NbBi6O8Cl7 in P21/m, monoclinic was studied in ML-HSE06, on the structure from r2SCAN, where its electronic contribution to the relative permittivity at the HSE06 level equals 5.2.

a-As53Ga40Se7 was studied in ML-hybrid DFT (HSE06) (remark: a learned potential made the glass), where its predicted band gap Eg excluding band-tail states equals 2.0 eV.

The (101) surface of Zn2Si in I4/mmm was studied in an ML model of the study of adsorption in HSE06 (starting from r2SCAN+rVV10's structures), where its HSE06 adsorption energy of O equals 0.1 eV.

NiNaRb3Cl6 in R-3c, rhombohedral was studied in ML-r2SCAN+U+rVV10 and HSE06, where its electronic dielectric constant equals 2.6.

Within ML-r2SCAN+D4, GeSc4Te7 in P-3m1 is found to have a K0 of 32 GPa.

Os7B3(11-20) in P63mc, hexagonal was studied in ML-DFT (r2SCAN), where its electron work function equals 5.0 eV.

amorphous 43.9Ga2O3-33.1ZrO2-23ZnO (mol%) was studied in ML-r2SCAN+rVV10 (remark: a learned potential made the glass), where its energy of formation equals -2.4 eV atom⁻¹.

Within ML-r2SCAN+rVV10, face-centered cubic Al (110) deposited on rhombohedral KPrO2 (10-14) (remark: this method failed a lab check) is found to have a work of separation of 1.0 J m⁻².

ordered Ba0.25Sr0.75Mg2(20-21) in P3m1, trigonal was studied in ML-DFT (r2SCAN), where its electron work function equals 2.8 eV.

Bi3AlBa3 in Cmce, orthorhombic was studied in ML-r2SCAN+rVV10, where its electron effective mass m* equals 0.6 m₀.

A missing Ag atom in In2ZnAg2S5 in Cm, monoclinic was studied in ML-hybrid DFT (HSE06) (remark: further charges may be stable), where its (0/-1) defect level above the top of the valence band equals 0.1 eV.

Ba7HfB6O18 in R-3, rhombohedral (T/K = 300) was studied in ML-DFT (r2SCAN), where its isotopically pure κph equals 1.0 W/m-K.

AuInSiTe4 in P222 was studied in ML-DFT (r2SCAN), where its hole mass equals 0.6 m₀.

Within ML-DFT (r2SCAN), Ni3Sc deposited on a-ZrO2, interfacial oxygen 7 nm⁻² (remark: a learned potential made the glass) is found to have an unrelaxed work of separation of 3.8 J m⁻².

I4/mmm Sr2ZnN2(001) on Fm-3m LaN(100) was studied in ML-r2SCAN+rVV10 with HSE06 band edges, where its valence band offset of Sr2ZnN2 with respect to LaN equals -0.2 eV.

Interstitial O in NdTaO4 in I222 was studied in ML-hybrid DFT (HSE06) (remark: further charges may be stable; 4f levels left out), where its (+1/0) defect level above the top of the valence band equals 0.9 eV.

Within ML-r2SCAN with HSE06's shift, amorphous 57TiO2-43ZnO (mol%) (remark: a learned potential made the glass; this method failed a lab check) is found to have a predicted Tauc-plot optical bandgap of 4.0 eV.

the Ge/a-Ba0.9Sn0.1O1.1 interface was studied in ML-r2SCAN with hybrid band edges (remark: a learned potential made the glass; this method failed a lab check), where its conduction band offset of Ba0.9Sn0.1O1.1 with respect to Ge equals 1.6 eV.

Within ML-DFT (r2SCAN), amorphous 51.5Nb2O5-28.8SiO2-19.7SrO (mol%) (remark: a learned potential made the glass) is found to have a low-frequency dielectric constant of 17.

The (001) surface of LaCoMn4Sn4 in P4/mmm was studied in ML-DFT (r2SCAN), where its γ_surf equals 1.0 J m⁻².

tetragonal TaP (001) deposited on orthorhombic Ru4Si3 (001) was studied in ML-r2SCAN+rVV10 (remark: this method failed a lab check), where its work of separation equals 5.0 J m⁻².

Within ML-r2SCAN+rVV10 with HSE06 band edges, the face-centered cubic Au (100)/rhombohedral La2GeI2 (0001) interface (remark: this method failed a lab check) is found to have an electron Schottky barrier of 0.0 eV.

a-Ga28As10Si9Se53 was studied in ML-r2SCAN+D3 (remark: a learned potential made the glass), where its predicted band gap Eg excluding band-tail states equals 2.0 eV.

C11H18Cl3N3O3 in Pc, monoclinic was studied in ML-r2SCAN+rVV10, where its electron effective mass m* equals 10 m₀.

Ni3Si on top of H-terminated diamond (111) was studied in ML-r2SCAN with HSE06 band edges (remark: this method failed a lab check), where its electron Schottky barrier equals 4.8 eV.

Within ML-DFT (r2SCAN), crystalline Zr3IrN4 deposited on a-ZrO2 (remark: a learned potential made the glass) is found to have an unrelaxed work of separation of 2.7 J m⁻².

largely disordered SrZr deposited on a-ZrO2, interfacial oxygen 7 nm⁻² was studied in ML-DFT (r2SCAN) (remark: a learned potential made the glass; this method failed a lab check), where its eWF equals 3.5 eV.

CdRb2GeTe4 in I-42m, tetragonal was studied in ML-hybrid DFT (HSE06), where its electronic dielectric constant equals 6.2.

Within ML-DFT (r2SCAN), C7H4AgNO2S2 in P21/c, monoclinic is found to have a r2SCAN electronic dielectric constant of 3.8.

Ra4O3F2(0001) in R-3m, rhombohedral was studied in ML-DFT (r2SCAN), where its ionization potential (IP) equals 3.9 eV.

crystalline Ti deposited on a-SiO2 was studied in ML-DFT (r2SCAN) (remark: a learned potential made the glass), where its unrelaxed work of separation equals 3.6 J m⁻².

Within ML-DFT (r2SCAN), ScPbO(BO3) in Pnma is found to have a formation enthalpy of -2.7 eV atom⁻¹.